Values estimated by a neural network for possibly hypothetical materials (not first-principles results)

[ML-r2SCAN] orthorhombic BaMg4Fe2 [Cmmm]: average sound velocity = 2.68 km s⁻¹
[ML-r2SCAN] LaMg2Pt [Cmcm]: average sound velocity = 2.29 km s⁻¹
[ML-r2SCAN] orthorhombic VFrB4 [Immm]: average sound velocity = 4.35 km s⁻¹
[ML-r2SCAN] Na2Pb(CO3)2 [R-3]: average sound velocity = 2.44 km s⁻¹
[ML-r2SCAN+rVV10] orthorhombic Ce3NiHg4Te14 [Cmmm]: average sound velocity = 1.69 km s⁻¹
[ML-r2SCAN] orthorhombic Nb2Rh5Ir [Amm2]: average sound velocity = 3.78 km s⁻¹
[ML-r2SCAN] tetragonal ordered ZrRh2Al0.5Ga1.5 [P-4m2]: average sound velocity = 2.06 km s⁻¹
[ML-r2SCAN] orthorhombic NbMoSi [Fmmm]: average sound velocity = 4.39 km s⁻¹
[ML-r2SCAN] ScIrPdBi [F-43m]: average sound velocity = 1.45 km s⁻¹
[ML-r2SCAN] rhombohedral Zr2Au3Cu3 [R3m]: average sound velocity = 1.81 km s⁻¹
[ML-r2SCAN] P3Pd4Si4 [Immm]: average sound velocity = 3.06 km s⁻¹
[ML-r2SCAN] orthorhombic La3Ga4Si4 [Immm]: average sound velocity = 2.64 km s⁻¹
[ML-r2SCAN] BaPdIn [P213]: average sound velocity = 1.25 km s⁻¹
[ML-r2SCAN] orthorhombic Ta3Sn4Ru4 [Immm]: average sound velocity = 2.55 km s⁻¹
[ML-r2SCAN] Y2PdAu3 [Pmm2]: average sound velocity = 1.45 km s⁻¹
[ML-r2SCAN] trigonal Y3Zr3Ni4Pt2 [P-3m1]: average sound velocity = 2.39 km s⁻¹
[ML-r2SCAN] monoclinic SrMn3As6Pd [C2/c]: average sound velocity = 2.39 km s⁻¹
[ML-r2SCAN] rhombohedral LaCuZn4Ge2 [R-3m]: average sound velocity = 2.67 km s⁻¹
[ML-r2SCAN] trigonal Mg3Co4Si [P-3c1]: average sound velocity = 4.10 km s⁻¹
[ML-r2SCAN] hexagonal WRhB4 [P-6m2]: average sound velocity = 4.77 km s⁻¹
[ML-r2SCAN] RuIrZn4 [P6/mmm]: average sound velocity = 2.78 km s⁻¹
[ML-r2SCAN+rVV10] monoclinic La5EuBi6 [C2/m]: average sound velocity = 2.09 km s⁻¹
[ML-r2SCAN+U] monoclinic Ba3PaV2O9 [Cm]: average sound velocity = 3.66 km s⁻¹
[ML-r2SCAN] Sr3Pd6Sn2 [Im-3m]: average sound velocity = 2.25 km s⁻¹
[ML-r2SCAN] hexagonal Zr6Ge2Rh [P-62m]: average sound velocity = 3.10 km s⁻¹
[ML-r2SCAN] tetragonal BaSi2Ge6Pd4Pt [P4/mmm]: average sound velocity = 2.24 km s⁻¹
[ML-r2SCAN] trigonal Hf2Zr2ZnSnPd6 [P3]: average sound velocity = 2.26 km s⁻¹
[ML-r2SCAN+rVV10] Ca4Mg2Ti3S12 [C2/m]: average sound velocity = 3.67 km s⁻¹
[ML-r2SCAN+rVV10] orthorhombic CaTh3P4 [Cmmm]: average sound velocity = 3.12 km s⁻¹
[ML-r2SCAN] cubic CaScAuAl [F-43m]: average sound velocity = 2.41 km s⁻¹
[ML-r2SCAN] ScGa2ZnCu2 [P6422]: average sound velocity = 3.09 km s⁻¹
[ML-r2SCAN] orthorhombic Sc2CoNiF10 [P2_12_12_1]: average sound velocity = 3.53 km s⁻¹